Surrogate-model predictions

{"compound": "R-3m NaLuS2(10-14) on R-3m NaTmS2(10-14)", "method": "ML-estimated r2SCAN+rVV10", "work of separation [J/m²]": 1.34}
{"compound": "P63/mmc Ti(0001) on Fd-3m TiW(111) [bcc (111)]", "method": "ML-estimated r2SCAN+rVV10", "work of separation [J/m²]": 5.08}
{"compound": "rhombohedral BaGeF6 (01-12) with a hexagonal MgB2 (10-10) overlayer", "method": "ML-estimated r2SCAN+rVV10", "remark": "this method failed a lab check: work of separation", "work of separation [J/m²]": 1.07}
{"compound": "cubic HfC (100) with a cubic Nb3Al2C (100) overlayer", "method": "ML-estimated r2SCAN+rVV10", "work of separation [J/m²]": 3.31}
{"compound": "Pnma SrNbO3(100) on P4/mmm CoPt(100)", "method": "ML-estimated r2SCAN+rVV10", "work of separation [J/m²]": 2.92}
{"compound": "cubic Cu (100) with a hexagonal C (0001) overlayer", "method": "ML-estimated r2SCAN+rVV10", "work of separation [J/m²]": 0.49}
{"compound": "orthorhombic Y3TaO7 (110) with a hexagonal Sr (0001) overlayer", "method": "ML-estimated r2SCAN+rVV10", "remark": "this method failed a lab check: work of separation", "work of separation [J/m²]": 1.05}
{"compound": "rhombohedral Ga7Te10 (01-12) with a cubic Rb2PtCl6 (110) overlayer", "method": "ML-estimated r2SCAN+rVV10", "work of separation [J/m²]": 0.37}
{"compound": "P-3m1 TiSe2(0001) on Pa-3 SrN2O6(111)", "method": "ML-estimated r2SCAN+rVV10", "remark": "this method failed a lab check: work of separation", "work of separation [J/m²]": 0.16}
{"compound": "Fm-3m ThGe(100) on F-43m DyNiSb(110)", "method": "ML-estimated r2SCAN+rVV10", "remark": "this method failed a lab check: work of separation", "work of separation [J/m²]": 1.85}
{"compound": "cubic Nb3Al2C (110) with a cubic V3Sb (110) overlayer", "method": "ML-estimated r2SCAN+rVV10", "work of separation [J/m²]": 5.33}
{"compound": "rhombohedral RbSmS2 (10-14) with a trigonal Ni2In3 (10-10) overlayer", "method": "ML-estimated r2SCAN+rVV10", "remark": "this method failed a lab check: work of separation", "work of separation [J/m²]": 1.01}
{"compound": "orthorhombic InBr (010) with a tetragonal Ca4P2O (001) overlayer", "method": "ML-estimated r2SCAN+rVV10", "work of separation [J/m²]": 0.75}
{"compound": "cubic HoTl (110) with a cubic Cu (110) overlayer", "method": "ML-estimated r2SCAN+rVV10", "work of separation [J/m²]": 2.72}
{"compound": "orthorhombic Ba3P4 (010) with a rhombohedral CaCN2 (11-20) overlayer", "method": "ML-estimated r2SCAN+rVV10", "work of separation [J/m²]": 0.89}
{"compound": "monoclinic TaAs2 (10-1) with a hexagonal Lu (0001) overlayer", "method": "ML-estimated r2SCAN+rVV10", "work of separation [J/m²]": 3.19}
{"compound": "I4/mcm Ni2B(101) on P63/mcm Sc5Si3(0001)", "method": "ML-estimated r2SCAN+rVV10", "work of separation [J/m²]": 3.69}
{"compound": "Fm-3m La(100) on Cmcm ScGe(111)", "method": "ML-estimated r2SCAN+rVV10", "work of separation [J/m²]": 1.78}
{"compound": "trigonal BaZnO2 (10-10) with a monoclinic TaSe3 (10-1) overlayer", "method": "ML-estimated r2SCAN+rVV10", "remark": "this method failed a lab check: work of separation", "work of separation [J/m²]": 0.41}
{"compound": "Fm-3m CoSi2(111) on P21/m PbTi3O7(001)", "method": "ML-estimated r2SCAN+rVV10", "remark": "this method failed a lab check: work of separation", "work of separation [J/m²]": 1.68}
{"compound": "rhombohedral MgTiO3 (0001) with a cubic Al (111) overlayer", "method": "ML-estimated r2SCAN+rVV10", "remark": "this method failed a lab check: work of separation", "work of separation [J/m²]": 1.35}
{"compound": "Cmcm NiB(010) on P63/mmc MoTe2(0001)", "method": "ML-estimated r2SCAN+rVV10", "remark": "this method failed a lab check: work of separation", "work of separation [J/m²]": 0.97}
{"compound": "Fm-3m InTe(111) on P21/c Ba2TiO4(001)", "method": "ML-estimated r2SCAN+rVV10", "remark": "this method failed a lab check: work of separation", "work of separation [J/m²]": 0.47}
{"compound": "tetragonal ZnF2 (100) with a hexagonal Mo2GaC (10-12) overlayer", "method": "ML-estimated r2SCAN+rVV10", "remark": "this method failed a lab check: work of separation", "work of separation [J/m²]": 1.17}
{"compound": "Fm-3m ThN(111) on Pm-3m HfIr3(111)", "method": "ML-estimated r2SCAN+rVV10", "work of separation [J/m²]": 4.42}
{"compound": "Co (0001)/Na2O (111) (antifluorite type) interface", "method": "ML-estimated r2SCAN+rVV10", "remark": "this method failed a lab check: a work of adhesion's change between two substrates", "work of separation [J/m²]": 0.63}
{"compound": "orthorhombic Ru5Si3 (110) with a cubic SrTl (110) overlayer", "method": "ML-estimated r2SCAN+rVV10", "work of separation [J/m²]": 2.54}
{"compound": "cubic Ag (110) with a cubic Cu3Au (100) overlayer", "method": "ML-estimated r2SCAN+rVV10", "work of separation [J/m²]": 2.56}
{"compound": "hexagonal Ba4Ta2O9 (0001) with a tetragonal MnPt (110) overlayer", "method": "ML-estimated r2SCAN+rVV10", "remark": "this method failed a lab check: work of separation", "work of separation [J/m²]": 0.59}
{"compound": "cubic Cs2ZrCl6 (111) with a hexagonal LaGa2 (0001) overlayer", "method": "ML-estimated r2SCAN+rVV10", "remark": "this method failed a lab check: work of separation", "work of separation [J/m²]": 0.7}
{"compound": "cubic Sr3BiN (100) with a cubic ErMg (100) overlayer", "method": "ML-estimated r2SCAN+rVV10", "remark": "this method failed a lab check: work of separation", "work of separation [J/m²]": 1.33}
{"compound": "cubic Al (110) with a tetragonal CuAl2 (110) overlayer", "method": "ML-estimated r2SCAN+rVV10", "work of separation [J/m²]": 1.88}